Learned estimates of DFT results (not simulated directly):

Q: What does ML-r2SCAN+rVV10 give for non-crystalline Al2O3–ZnO–MgO (55 mol% Al2O3, 34.1 mol% ZnO, 10.9 mol% MgO) (remark: a learned potential made the glass)?
A: The formation energy is -2.89 eV/atom.

Q: What does ML-r2SCAN+rVV10 give for non-crystalline Al2O3–B2O3–MgO–TiO2 (46.7 mol% Al2O3, 17.2 mol% B2O3, 24.6 mol% MgO, 11.5 mol% TiO2) (remark: a learned potential made the glass)?
A: The formation energy is -3.04 eV/atom.

Task: estimate the ML-r2SCAN+rVV10 result for amorphous Y67Zr33 oxynitride with 25% N (remark: a learned potential made the glass).
Answer: formation energy -3.22 eV/atom

Q: What does ML-r2SCAN+rVV10 give for non-crystalline Y2O3–Ta2O5–B2O3 (45 mol% Y2O3, 42 mol% Ta2O5, 13 mol% B2O3) (remark: a learned potential made the glass)?
A: The formation energy is -3.36 eV/atom.

Task: estimate the ML-r2SCAN+rVV10 result for amorphous Bi33Ti30Mn25Al12 oxide (remark: a learned potential made the glass).
Answer: formation energy -2.38 eV/atom

Q: What does ML-r2SCAN meta-GGA give for amorphous Co87Zn9W4 (remark: a learned potential made the glass)?
A: The formation energy is 0.14 eV/atom.

Task: estimate the ML-r2SCAN+rVV10 result for amorphous Ge16Te56S28 (remark: a learned potential made the glass).
Answer: formation energy -0.04 eV/atom

Task: estimate the ML-r2SCAN+rVV10 result for non-crystalline Ga41Nb22Si6S31 (at.%) (remark: a learned potential made the glass).
Answer: formation energy -0.40 eV/atom

Q: What does ML-r2SCAN+rVV10 give for amorphous In61P25Te14 (remark: a learned potential made the glass)?
A: The formation energy is -0.18 eV/atom.

Q: What does ML-r2SCAN+rVV10 give for amorphous P49Si47Mg4 oxide (remark: a learned potential made the glass)?
A: The formation energy is -2.60 eV/atom.

Task: estimate the ML-r2SCAN+rVV10 result for non-crystalline HfO2–Nb2O5–ZrO2 (86.8 mol% HfO2, 5.8 mol% Nb2O5, 7.4 mol% ZrO2) (remark: a learned potential made the glass).
Answer: formation energy -3.62 eV/atom

Task: estimate the ML-r2SCAN meta-GGA result for amorphous Zr32Ni35P20B13 (remark: a learned potential made the glass).
Answer: formation energy -0.72 eV/atom

Q: What does ML-r2SCAN+rVV10 give for non-crystalline Sb47Se37S16 (at.%) (remark: a learned potential made the glass)?
A: The formation energy is -0.14 eV/atom.

Q: What does ML-r2SCAN+rVV10 give for non-crystalline ZrO2–WO3–Nb2O5–Sc2O3 (56.5 mol% ZrO2, 30.5 mol% WO3, 10.7 mol% Nb2O5, 2.3 mol% Sc2O3) (remark: a learned potential made the glass)?
A: The formation energy is -3.04 eV/atom.

Task: estimate the ML-r2SCAN+rVV10 result for non-crystalline Y2O3–Al2O3–HfO2 (44.8 mol% Y2O3, 27.6 mol% Al2O3, 27.6 mol% HfO2) (remark: a learned potential made the glass).
Answer: formation energy -3.66 eV/atom

Q: What does ML-r2SCAN meta-GGA give for a-Co87Si13 (at.%) (remark: a learned potential made the glass)?
A: The formation energy is 0.00 eV/atom.